Learned estimates of DFT results for materials that may not exist (not calculations)

We ran ML-r2SCAN with HSE06 band edges on Hf2Ni on Si(001), with segregated Al (remark: this method failed a lab check) and found that its E_c − E_F at the interface is 0.38 eV.

We ran ML-DD-r2SCANH with spin-orbit coupling on HfTi2O6 (P-31m) and found that its predicted E_g is 4.60 eV.

When a neutral Vac(O) center in Mg4Si3Ag8GeO16 (No. 7) (at the O-rich extreme) is calculated with ML-r2SCAN+rVV10, the ΔE_f is 3.30 eV.

We ran ML-r2SCAN with hybrid band edges on amorphous Tm0.7Ba0.3O0.82N0.35 on GaN (remark: a learned potential made the glass; this method failed a lab check; 4f levels left out) and found that its conduction band discontinuity (Tm0.7Ba0.3O0.82N0.35 minus GaN) is 0.74 eV.

We ran ML-r2SCAN with hybrid band edges on the a-Zr2Y2O7/single-layer MoS2 heterojunction (remark: a learned potential made the glass; this method failed a lab check) and found that its conduction band discontinuity (Zr2Y2O7 minus MoS2) is 2.91 eV.

When Pb(001) on ZnF2(110) (rutile structure) is calculated with ML-r2SCAN+rVV10 with HSE06 band edges, the E_c − E_F at the interface is 0.67 eV.

When In on Cd's site in ZnCd7Te8 (Cm) is calculated with ML-HSE06 (remark: further charges may be stable), the charge-state transition level (+1/0) referenced to the VBM is 1.63 eV.

When amorphous Al60Si32La8 oxynitride with 28% N is calculated with ML-r²SCAN (remark: a learned potential made the glass), the predicted bandgap energy with band tails included is 3.25 eV.

We ran ML-r2SCAN+rVV10 on Hf10Ti5Se12O18 (No. 14) and found that its bulk modulus K is 93 GPa.

We ran ML-r2SCAN+rVV10 on amorphous Sc90Ca10 oxide (remark: a learned potential made the glass) and found that its mass density ρ_m is 3.72 g cm⁻³.

We ran an ML model of the study of a defect (r2SCAN, against HSE06's band edges) on Bi on As's site in Ca4As2O (I4/mmm) (remark: further charges may be stable) and found that its E_form (mid-gap Fermi level, growth conditions favoring the defect) is 0.34 eV.

We ran ML-HSE06 on interstitial O in BaMg(TeO3)2 (Pnma) (remark: further charges may be stable) and found that its charge-state transition level (+1/0) referenced to the VBM is 0.79 eV.